Approximate values from a learned model for real and hypothetical materials (not calculations):

Compound  Space group  Case  Method  Surface energy [J/m²]
orthorhombic Li<sub>2</sub>CdBr<sub>4</sub> (121) surface  Imma, orthorhombic  -  ML-r2SCAN meta-GGA  0.2
tetragonal ZrBe<sub>8</sub>Sn<sub>7</sub>As<sub>16</sub> (100) surface  I-4, tetragonal  -  ML-r2SCAN meta-GGA  0.9
rhombohedral Cr<sub>6</sub>AlO<sub>12</sub> (10-10) surface  R-3, rhombohedral  -  ML-r2SCAN meta-GGA  1.5
hexagonal Na<sub>2</sub>Ir<sub>2</sub>O<sub>7</sub> (20-21) surface  P6/mmm, hexagonal  -  ML-r2SCAN meta-GGA  0.8
cubic NaCaSb (110) surface  F-43m, cubic  -  ML-r2SCAN+rVV10  0.6
cubic Ti<sub>12</sub>CoIr<sub>2</sub>Si (211) surface  Fm-3, cubic  -  ML-r2SCAN meta-GGA  2.2
Sr4Sb2Te  I-42d  (321) surface  ML-r2SCAN meta-GGA  0.6
monoclinic Rh<sub>2</sub>IrS<sub>6</sub> (100) surface  C2/m, monoclinic  -  ML-r2SCAN meta-GGA  0.7
monoclinic Hf<sub>6</sub>Ta<sub>6</sub>Cd<sub>3</sub>N<sub>17</sub> (10-3) surface  P2<sub>1</sub>/m, monoclinic  -  ML-r2SCAN meta-GGA  1.3
triclinic KCa<sub>2</sub>Si<sub>3</sub>O<sub>8</sub>(OH)  P-1, triclinic  (100) surface plane  ML-r2SCAN meta-GGA  0.6
orthorhombic BaSrGe<sub>2</sub>O<sub>6</sub> (201) surface  Cmmm, orthorhombic  -  ML-r2SCAN meta-GGA  0.7
tetragonal Pt<sub>2</sub>Rh<sub>4</sub>SnGe (113) surface  P4/mmm, tetragonal  -  ML-r2SCAN meta-GGA  1.7
trigonal Rh<sub>3</sub>Ge<sub>2</sub> (01-11) surface  P-3m1, trigonal  -  ML-DFT-LDA  1.8
Ba2CoSbO6  I4/mmm  (116) surface  ML-r2SCAN+U  1.1
trigonal Tl<sub>4</sub>Zr<sub>5</sub>O<sub>12</sub> (10-11) surface  P-3m1, trigonal  -  ML-r2SCAN meta-GGA  0.7
trigonal TiMn<sub>2</sub>C<sub>2</sub> (01-14) surface  P-3m1, trigonal  -  ML-r2SCAN meta-GGA  1.8